The numbers that follow are not calculations or measurements: all are machine-learned estimates of what the specified method would give. Some random noise has been added.

Our ML-estimated r2SCAN+rVV10 estimate of the interfacial work of separation (both surfaces relaxed, impurity retained by the one that binds it more strongly) for La (111) on Ti2N (101) with B at 3.5 atoms per nm² where the two meet (remark: this method has passed no lab check, and failed one on pairs that react) is 2.74 J/m^2.
Entry for the Cu (001)-on-TaN-terminated Ta2N (-12-11) interface carrying C at a dose of 1.2e15 cm^-2 (remark: not checked against measurements): ML-estimated r2SCAN meta-GGA relaxed work of separation = 1.8 J/m^2.
For CuPd (110)/α-cristobalite-structured SiO2 (111) with Si impurities at 1.9e14 cm⁻² between film and substrate (remark: not checked against measurements), we find the ML-estimated r2SCAN meta-GGA relaxed separation work (lower of the values for leaving the impurity on the film or on the substrate) to be about 0.49 J/m^2.
ML-estimated r2SCAN+rVV10 relaxed separation work (lower of the values for leaving the impurity on the film or on the substrate) for Rh (111) on Hf-terminated SrHfO3 (101) with an amount of S equivalent to 0.62 ML trapped beneath the film (remark: this method failed a lab check: a work of adhesion's change between two substrates): 0.58 J/m^2.
The entry for La (001) on B-terminated TiB2 (0001) with N at a coverage of 1.29 ML trapped beneath the film (remark: this method has passed no lab check, and failed one on pairs that react) records the ML-estimated r2SCAN+rVV10 relaxed separation energy per unit area as 1.36 J/m^2.
According to ML-estimated r2SCAN+rVV10, the work of separation (relaxed, with the impurity staying on whichever surface gives the lower energy) for Cu (001) deposited over an amount of Mg equivalent to 3/4 ML on TaN-terminated Ta2N (-12-11) (remark: this method has passed no lab check, and failed one on pairs that react) equals 2.68 J/m^2.
The relaxed interfacial work of separation for NbC (001) coated with Sn (100), with an amount of Al equivalent to 0.67 ML at the boundary (remark: not checked against measurements), according to ML-estimated r2SCAN meta-GGA, is 1.12 J/m^2.
We report the ML-estimated r2SCAN+rVV10 separation energy per unit area (after relaxation, impurity kept on the side that minimizes the energy) for a layer of Sn (100) on a substrate of CoSi2 (110) with 10.0 O atoms per square nanometre sandwiched between them (remark: this method has passed no lab check, and failed one on pairs that react) as 0.69 J/m^2.
For the separation energy per unit area (after relaxation, impurity kept on the side that minimizes the energy) of CuAu (101) in contact with TaC (001) across an interface containing 0.58 ML of Mn (remark: not checked against measurements), ML-estimated r2SCAN meta-GGA yields 2.4 J/m^2.
